amorphous Si59Sr25Ti16 oxide by ML-r2SCAN meta-GGA (remark: a learned potential made the glass) -> formation energy -3.08 eV per atom
TlDyMgSe3 [Cmcm], (011) facet by ML-r2SCAN+rVV10 -> surface energy γ 0.47 J m⁻²
K6PuVAg3I15 [C2/m] by ML-r2SCAN+rVV10 -> effective hole mass 2.93 m_e
InP2O2N3 [P21/c] by ML-HSE06 hybrid DFT -> predicted band gap Eg 3.98 eV
ZrOS(110)/PdF4(110) heterointerface by ML-r2SCAN+rVV10 with HSE06 band edges -> valence band step from PdF4 to ZrOS 1.43 eV
KPaOCl4 [C2/m] by ML-r2SCAN+rVV10 -> effective mass of electrons 37 m_e
Y in Co at 550 K by ML-r2SCAN meta-GGA -> ΔG_seg at grain boundaries -1.52 eV
monolayer Sb2Te3 on W(110) by ML-r2SCAN+rVV10 -> unrelaxed separation energy per unit area 3.14 J m⁻²
Tl2CaTe2 [R-3m], neutral Tl monovacancy, Tl-rich by ML-r2SCAN+rVV10 -> formation energy E_f 0.58 eV
I4/mcm TiSb2(112) on Immm Na2PtO2(011) by ML-r2SCAN+rVV10 with HSE06 band edges (remark: this method failed a lab check) -> Schottky barrier Φn 1.88 eV
Al0.125Ga0.875P/In0.0625Al0.9375P on GaP(110) by ML-HSE06 + SOC (remark: this method failed a lab check) -> conduction band step from Al0.125Ga0.875P to In0.0625Al0.9375P -0.53 eV
K(110)–Sb2O3(100) interface by ML-r2SCAN+rVV10 (remark: this method failed a lab check) -> interfacial work of separation 0.19 J m⁻²
Zn3Si3O8 [P43212] by ML-r2SCAN+U -> predicted band gap Eg 3.57 eV
MgCdGe2P4 [I-4], Zn on Mg's site by an ML model of the study of a defect (r2SCAN, against HSE06's band edges) (remark: further charges may be stable) -> formation energy of the defect with the Fermi level at mid-gap, under growth conditions that favour it 0.02 eV
a-Zr25Te23Se13S39 (at.%) by ML-r2SCAN+rVV10 (remark: a learned potential made the glass) -> mass density (ρ) 4.55 g cm⁻³
ScNiBi(100)/BaTiSi3O9(0001) by ML-r2SCAN+rVV10 (remark: this method failed a lab check) -> interfacial work of separation 1.89 J m⁻²
SrZn2Si2 [I4/mmm] by ML-r2SCAN meta-GGA -> bulk elastic modulus 72 GPa
Y [P6/mmm], Nb as a dilute alloying solute by ML-r2SCAN meta-GGA -> impurity solution energy relative to its pure element 1.11 eV
ZnAs2 [Aea2] by ML-HSE06 hybrid DFT -> predicted band gap Eg 1.32 eV
YNiSb(110)/rhombohedral Al2O3(0001) heterointerface by ML-r2SCAN+rVV10 with HSE06 band edges -> valence band step from Al2O3 to YNiSb 4.67 eV
Li8N2Po [I41md] by ML-HSE06 with spin-orbit coupling where it matters, averaged at 300 K, over all directions -> direction-averaged hole mass from HSE06 1.56 m_e
W in Al at 650 K by ML-r2SCAN meta-GGA -> ΔG_seg at grain boundaries -0.35 eV
Zn4O(AsO4)2 [P21/c], N substitutional on O by ML-HSE06 hybrid DFT (remark: further charges may be stable) -> transition level ε(0/+1) measured from the VBM 0.83 eV
Ag2SnTe2Se [Cmc21], Nb on Sn's site by ML-r2SCAN+rVV10 with HSE06 band edges (remark: further charges may be stable) -> transition level ε(-1/0) measured from the VBM 0.54 eV